Reminder to self: ML-estimated heat conductivity of Ru2As4O13 = 0.243 W/(cm K).